HfZnGe2 (P4/nmm), (001) surface
functional: ML-RPBE
S adsorption energy (RPBE): -1.1 eV

HfIr6Al5 (Immm), (103) surface
functional: ML-RPBE
S adsorption energy (RPBE): -1.8 eV

Cs$_8$Zr$_6$Re$_3$Po(10$\bar{1}$3) surface (No. 156)
functional: ML-RPBE
*OH adsorption energy ΔE from RPBE: -1.4 eV

Hf$_5$Pb$_3$Si(10$\bar{1}$0) surface (No. 193)
functional: ML-RPBE
H adsorption energy (RPBE): -0.9 eV

YbIrGe(210) surface (No. 62)
functional: ML-RPBE
N adsorption energy (RPBE): 0.2 eV

Ba$_7$Ta$_6$S$_{21}$(0001) surface (No. 166)
functional: ML-RPBE
*CO adsorption energy ΔE from RPBE: -0.2 eV

Pd$_5$Au$_4$Sn(211) surface (No. 83)
functional: ML-r2SCAN
E$_{ads}$ of OH (r2SCAN): 0.4 eV

HoMn4Al8 (I4/mmm), (100) surface
functional: an ML model of the study of adsorption in HSE06+D4 (starting from r2SCAN's structures)
E$_{ads}$(H) from HSE06+D4: -0.7 eV

A15 Ta$_3$Sb(211) surface
functional: ML-RPBE
N adsorption energy (RPBE): -2.3 eV

Ni$_2$Ti$_3$O$_8$(100) surface (No. 12)
functional: an ML model of the study of adsorption in HSE06+D4 (starting from r2SCAN's structures)
CO adsorption energy (HSE06+D4): -0.6 eV

Na$_2$CrZrSe$_4$(11$\bar{1}$) surface (No. 10)
functional: ML-r2SCAN
ΔE_C* (r2SCAN): 4.1 eV

Pd6ZnBi (P4/mmm), (112) surface
functional: ML-r2SCAN
ΔE_H* (r2SCAN): -0.6 eV

Cu$_2$TeS(110) surface (No. 29)
functional: an ML model of the study of adsorption in HSE06 (starting from r2SCAN+rVV10's structures)
DFT-HSE06 adsorption energy of atomic hydrogen: -0.3 eV

Ba$_2$In$_7$Ga(112) surface (No. 115)
functional: ML-RPBE
H adsorption energy (RPBE): 0.0 eV

La$_3$Pd$_3$Se$_4$(100) surface (No. 220)
functional: ML-RPBE
*OH adsorption energy ΔE from RPBE: -1.1 eV

Pd17Mo4Te4 (I4/m), (110) surface
functional: an ML model of the study of adsorption in HSE06+D4 (starting from r2SCAN's structures)
E$_{ads}$(O) from HSE06+D4: 1.0 eV